Surrogate-model predictions

ML-estimated r²SCAN+rVV10 predicts that Pmc21 ScAlN2(100) [wurtzite (11-20)] on P41212 SiO2(101) has a work of interfacial separation of 2.37 J/m².
ML-estimated r²SCAN+rVV10 gives the TaN(101̄0) [P6̄m2]/cubic SiC₂N₄(100) interface (remark: this method failed a lab check: work of separation) a work of interfacial separation of 1.42 J/m².
ML-estimated r²SCAN+rVV10 predicts that the NaCl-type NaH(100)/trirutile MgSb₂O₆(001) interface has a work of interfacial separation of 1.33 J/m².
ML-estimated r²SCAN+rVV10 gives a Ba(110)/Mo-terminated Mo₃Si(001) (A15 structure) stack (remark: this method has passed no lab check, and failed one on pairs that react) a work of separation (WoS) of 1.95 J/m².
ML-estimated r²SCAN+rVV10 predicts that the cubic YIr₂(110)/cubic LaZn(110) interface has a work of interfacial separation of 3.64 J/m².
ML-estimated r²SCAN+rVV10 predicts that the hexagonal TaB₂(101̄1)/rhombohedral Bi(011̄2) interface has a work of interfacial separation of 1.3 J/m².
ML-estimated r²SCAN+rVV10 gives the tetragonal TiAlN₂(001) [rock salt (100)]/cubic GaSb(100) interface (remark: this method failed a lab check: work of separation) a work of interfacial separation of 1.28 J/m².
ML-estimated r²SCAN+rVV10 gives the tetragonal NaMgAs(001)/cubic CaSe(100) interface a work of interfacial separation of 0.73 J/m².
ML-estimated r²SCAN+rVV10 predicts that P-3m1 Sc2C(0001) on P-3m1 Ba3MgNb2O9(01-11) (remark: this method failed a lab check: work of separation) has a work of interfacial separation of 2.52 J/m².
ML-estimated r²SCAN+rVV10 predicts that P63/mmc Os(0001) on Pmmn CuTe(001) has a work of interfacial separation of 1.6 J/m².
ML-estimated r²SCAN+rVV10 predicts that the skutterudite IrAs₃(110)/orthorhombic CaCl₂(010) interface has a work of interfacial separation of 0.64 J/m².
ML-estimated r²SCAN+rVV10 predicts that Fm-3m Ca(110) on P63/mmc Ti2AlC(0001) has a work of interfacial separation of 1.86 J/m².